foordite SnNb2O6, Zn at the Nb position (Zn_Nb) / ML-r2SCAN with HSE06 band edges (remark: further charges may be stable) / charge-state transition level (0/+1) referenced to the VBM 0.3 eV
ZnFe(CO3)2 in Amm2, #38 / ML-r2SCAN+U (remark: without LO-TO splitting) / highest-frequency Γ mode without LO–TO splitting 1496 1/cm
amorphous SiO2/HfO2 stack with an oxide layer whose cations are 75% cesium and 25% titanium / ML-r²SCAN (remark: a learned potential made the glass; this method failed a lab check; the HfO2 is largely crystalline) / threshold voltage shift ΔVth -1.72 V
ordered MgZr0.5Ti0.5 in P4mm, #99 / ML-r²SCAN / estimated energy gap 0.0 eV
Pd2Ga3 in C2/m / ML-r²SCAN / electron-phonon resistivity at 300 K 16 μΩ-cm
(NH4)2NaAlF6 in Fm-3m, #225 / ML-r²SCAN / estimated energy gap 7.5 eV
PaMo3O10 in P6mm, #183 / ML-HSE / estimated energy gap 1.2 eV
Ti in the Ru matrix (T = 450 K) / ML-r²SCAN / segregation free energy at grain boundaries (ΔF_seg) -0.3 eV